Lu2Al3O7 (P63/mmc) was studied in ML-DFT-r2SCAN, where its predicted bandgap energy equals 0.0 eV.
Within ML-RPBE, the (100) Ca3O7Pb2 surface (Cmc21) is found to have a H adsorption energy (RPBE) of -1.1 eV.
a film of PdSn4 on ZnSe(110) was studied in ML-r2SCAN with HSE06 band edges (remark: this method failed a lab check), where its n-type Schottky barrier equals 0.9 eV.
Within ML-r2SCANh, Bi6MoO12 (P21) is found to have an ε(0) of 34.